ML-DFT-r2SCAN predicts that ScGeNbO₆ [P4₂nm] has an electron DOS effective mass of 1.48 m0.